A fitted model's guesses for possibly hypothetical materials (not calculations).

| crystal | space group | case | theory | result |
|---|---|---|---|---|
| Al₃Zn₄PdCa₂ | No. 115 | - | ML-DFT (r2SCAN) | rms Fermi velocity ⟨v_F²⟩^(1/2) 7.19 ×10⁵ m/s |
| BaB6 | F-43m | neutral B vacancy, B-rich | ML-DFT (r2SCAN) | net magnetic moment change Δμ 0.01 Bohr magnetons |